Surrogate-model predictions for known or invented materials

| Crystal | Method | Remark | Hole barrier from the first layer into the second [eV] |
|---|---|---|---|
| Ge/AlP heterojunction on InP(001) | ML-HSE06 + SOC | this method failed a lab check | 1.33 |
| GaAs1−xSbx (x = 0.0625)/In0.125Al0.625Ga0.25As0.3125Sb0.6875 heterojunction on InP(001) | ML-HSE06 + SOC | this method failed a lab check | -0.15 |
| AlxGa1−xSb (x = 0.5)/InAs1−xSbx (x = 0.0625) heterojunction on InAs(110) | ML-HSE06 + SOC | this method failed a lab check | 0.35 |
| Si0.6875Ge0.3125/In0.3125Al0.1875Ga0.5P on Si0.375Ge0.625(001) | ML-HSE06 + SOC | this method failed a lab check | 0.52 |
| GaAs/InxAl1−xP (x = 0.25) heterojunction on InP(001) | ML-HSE06 + SOC | this method failed a lab check | 0.73 |
| Al0.75Ga0.25As0.5P0.5/AlAs0.5625Sb0.4375 on AlAs0.6875P0.3125(001) | ML-HSE06 + SOC | this method failed a lab check | -0.87 |
| GaxAl1−xSb (x = 0.75)/InAs heterojunction on GaAs(001) | ML-HSE06 + SOC | this method failed a lab check | 0.70 |
| In0.625Ga0.375As0.5625P0.4375/In0.1875Al0.625Ga0.1875As0.25Sb0.75 on InAs(001) | ML-HSE06 + SOC | this method failed a lab check | -0.20 |
| Si1−xGex (x = 0.71875)/In0.25Al0.125Ga0.625As heterojunction on In0.0625Al0.9375As(001) | ML-HSE06 + SOC | this method failed a lab check | 0.39 |
| Hg0.5625Zn0.4375Te/AlSb on In0.625Al0.375As(001) | ML-HSE06 + SOC | this method failed a lab check | 0.11 |
| In0.625Ga0.375Sb/InAs0.9375P0.0625 on InP0.5Sb0.5(001) | ML-HSE06 + SOC | this method failed a lab check | 0.63 |
| HgTe/MgTe heterojunction on CdTe(001) | ML-HSE06 + SOC | this method failed a lab check | 1.08 |